Predictions of a model fitted to DFT for materials that may not exist (not calculations):

## CaTiSiO5 (C2/c), Al on Ti's site
ML-r2SCAN with HSE06 band edges results
remark: further charges may be stable
(0/−) acceptor level above the valence band: 1.27 eV

## ZnS (P63mc), point defect Li_Zn
ML-r2SCAN with HSE06 band edges results
remark: further charges may be stable
(0/−) acceptor level above the valence band: 0.28 eV

## SiAsTe3 (R-3), point defect Ni_Te
ML-r2SCAN+rVV10 with HSE06 band edges results
remark: further charges may be stable
(0/−) acceptor level above the valence band: 0.26 eV

## double perovskite Ca3TeO6, point defect N_O
ML-HSE results
remark: further charges may be stable
(0/−) acceptor level above the valence band: 2.55 eV

## Na3Li2CeMg2Sb4 (P1), point defect N_Sb
ML-HSE results
remark: further charges may be stable
(0/−) acceptor level above the valence band: 1.13 eV

## ordered Ge0.3125Si0.6875 (P1), point defect In_Ge
ML-HSE results
remark: further charges may be stable
(0/−) acceptor level above the valence band: 0.02 eV

## ErBi2O4Cl (P4/mmm), point defect N_O
ML-HSE results
remark: further charges may be stable; 4f levels left out
(0/−) acceptor level above the valence band: 1.34 eV

## ordered LiTa0.125Nb0.875O3 (R3), point defect H_i
ML-HSE results
remark: further charges may be stable
(0/−) acceptor level above the valence band: 4.64 eV

## Hf3SiO8 (I-42m), point defect Al_Hf
ML-DD-RSH-CAM results
remark: further charges may be stable
(0/−) acceptor level above the valence band: 1.65 eV

## Sr3As4 (Fdd2), point defect Si_As
ML-HSE results
remark: further charges may be stable
(0/−) acceptor level above the valence band: 0.66 eV

## LaScS3 (Pnma), As on S's site
ML-HSE results
remark: further charges may be stable
(0/−) acceptor level above the valence band: 0.98 eV

## BaSb2F12 (P-1), point defect I_F
ML-r2SCAN+rVV10 with HSE06 band edges results
remark: further charges may be stable
(0/−) acceptor level above the valence band: 6.28 eV

## K4BaH6 (Cmcm), point defect V_H
ML-DD-RSH-CAM results
remark: further charges may be stable
(0/−) acceptor level above the valence band: 5.03 eV

## Y2Si2O7 (C2/m), point defect Mg_Y
ML-DD-RSH-CAM results
remark: further charges may be stable
(0/−) acceptor level above the valence band: 2.47 eV

## ordered Cd0.5Zn0.5GeP2 (I-4), point defect Sb_Ge
ML-HSE results
remark: further charges may be stable
(0/−) acceptor level above the valence band: 1.69 eV

## Ba3Ta6O6N8 (P-3), C on N's site
ML-HSE results
remark: further charges may be stable
(0/−) acceptor level above the valence band: 0.96 eV

## CuAs10 (P-1), point defect V_As
ML-HSE results
remark: further charges may be stable
(0/−) acceptor level above the valence band: 0.42 eV

## NaCrP2Se6 (C2), P vacancy
ML-DD-RSH-CAM results
remark: further charges may be stable
(0/−) acceptor level above the valence band: 1.52 eV

## CdGa4As4S (R3m), point defect C_As
ML-DD-RSH-CAM results
remark: further charges may be stable
(0/−) acceptor level above the valence band: 0.02 eV

## K2ThTeO6 (Fm-3m), point defect Ge_O
ML-HSE results
remark: further charges may be stable
(0/−) acceptor level above the valence band: 3.62 eV

## CaSiP2 (C2/c), point defect V_Si
ML-HSE results
remark: further charges may be stable
(0/−) acceptor level above the valence band: 1.40 eV

## MgSe2 (Pa-3), point defect F_Se
ML-r2SCAN with HSE06 band edges results
remark: further charges may be stable
(0/−) acceptor level above the valence band: 0.84 eV

## NaLi2YAs2 (P-3m1), point defect Na_As
ML-r2SCAN with HSE06 band edges results
remark: further charges may be stable
(0/−) acceptor level above the valence band: 0.56 eV

## In10Mo3O24 (C2), O vacancy
ML-r2SCAN with HSE06 band edges results
remark: further charges may be stable
(0/−) acceptor level above the valence band: 3.09 eV

## Ga2GeO5 (Cmcm), point defect F_O
ML-r2SCAN with HSE06 band edges results
remark: further charges may be stable
(0/−) acceptor level above the valence band: 4.43 eV

## YAl7N8 (Cm), point defect Zr_Y
ML-DD-RSH-CAM results
remark: further charges may be stable
(0/−) acceptor level above the valence band: 5.17 eV

## La2Be12Zn4Se15S4 (I-4m2), Se on Zn's site
ML-HSE results
remark: further charges may be stable
(0/−) acceptor level above the valence band: 1.72 eV

## CaBi2ZrS6 (C2/c), Zr vacancy
ML-r2SCAN with HSE06 band edges results
remark: further charges may be stable
(0/−) acceptor level above the valence band: 0.89 eV

## AgCu2AsS4 (I-42m), point defect N_S
ML-r2SCAN with HSE06 band edges results
remark: further charges may be stable
(0/−) acceptor level above the valence band: 0.16 eV

## NaInTe2 (Ibam), Te vacancy
ML-HSE results
remark: further charges may be stable
(0/−) acceptor level above the valence band: 1.45 eV

## BeSiN2 (Pna21), point defect Al_Be
ML-r2SCAN with HSE06 band edges results
remark: further charges may be stable
(0/−) acceptor level above the valence band: 5.87 eV

## BaLa2Sc2O7 (P42/mnm), point defect K_Ba
ML-DD-RSH-CAM results
remark: further charges may be stable
(0/−) acceptor level above the valence band: 1.44 eV